Machine-learning estimates, not calculations

Task: estimate the ML-predicted r²SCAN+rVV10 result for the AgAlO2 (10-10)/Ba2CaWO6 (001) interface.
Answer: ideal work of separation (W_sep) 0.68 J/m²

Task: estimate the ML-predicted r²SCAN+rVV10 result for the Ta2C (01-11)/BaTe2 (101) interface (remark: this method failed a lab check: work of separation).
Answer: ideal work of separation (W_sep) 2.19 J/m²

Q: What does ML-predicted r²SCAN+rVV10 give for the Co2MnGe (111)/Au (100) interface?
A: The ideal work of separation (W_sep) is 3.23 J/m².

Task: estimate the ML-predicted r²SCAN+rVV10 result for P63/mmc Ru(10-10) on P41212 MgAs4(100) (remark: this method failed a lab check: work of separation).
Answer: ideal work of separation (W_sep) 2.9 J/m²

Q: What does ML-predicted r²SCAN+rVV10 give for the YGe3 (010)/LaRu2 (111) interface?
A: The ideal work of separation (W_sep) is 2.83 J/m².

Task: estimate the ML-predicted r²SCAN+rVV10 result for the PdF4 (010)/WS2 (0001) interface.
Answer: ideal work of separation (W_sep) 0.79 J/m²

Task: estimate the ML-predicted r²SCAN+rVV10 result for the CdSnP2 (101)/CuInSe2 (101) interface.
Answer: ideal work of separation (W_sep) 0.87 J/m²

Q: What does ML-predicted r²SCAN+rVV10 give for I4/mmm VNi3(001) on Fm-3m Co(111)?
A: The ideal work of separation (W_sep) is 5.43 J/m².

Q: What does ML-predicted r²SCAN+rVV10 give for the Cu (111)/AuZn (110) interface?
A: The ideal work of separation (W_sep) is 2.96 J/m².

Q: What does ML-predicted r²SCAN+rVV10 give for the Co2FeAl (110)/Si3Ge (112) [diamond structure (110)] interface (remark: this method failed a lab check: work of separation)?
A: The ideal work of separation (W_sep) is 3.48 J/m².

Q: What does ML-predicted r²SCAN+rVV10 give for the BaNbO3 (100)/Pr2O2S (0001) interface (remark: this method failed a lab check: work of separation)?
A: The ideal work of separation (W_sep) is 1.36 J/m².

Q: What does ML-predicted r²SCAN+rVV10 give for the LaBi (100)/NdTe (100) interface?
A: The ideal work of separation (W_sep) is 1.31 J/m².

Task: estimate the ML-predicted r²SCAN+rVV10 result for the Al (110)/Er (10-11) interface.
Answer: ideal work of separation (W_sep) 2.67 J/m²

Task: estimate the ML-predicted r²SCAN+rVV10 result for R-3m PdCoO2(01-12) on Pm-3m LaZn(100).
Answer: ideal work of separation (W_sep) 3.28 J/m²

Task: estimate the ML-predicted r²SCAN+rVV10 result for P42/nmc ZrO2(100) on Pm-3m Na3OCl(110).
Answer: ideal work of separation (W_sep) 1.71 J/m²

Task: estimate the ML-predicted r²SCAN+rVV10 result for the Co2MnSi (110)/CuMnAs (001) interface.
Answer: ideal work of separation (W_sep) 3.54 J/m²